Predictions of a model fitted to DFT for real and hypothetical materials:

Calculations on the SrF₂(111)–Pt(001) interface with ML-r²SCAN+rVV10 with HSE06 band edges yield an electron Schottky barrier of 4.6 eV.